- ZnCa2Si3 in #44: ML-DFT (r2SCAN) incompressibility 65 GPa
- Sn8ScY14Te9 in #146: ML-r²SCAN+rVV10 incompressibility 59 GPa
- HfO4C in #2: ML-r²SCAN+rVV10 incompressibility 93 GPa
- CoFe14Mg2P8 in #6: ML-DFT (r2SCAN) incompressibility 136 GPa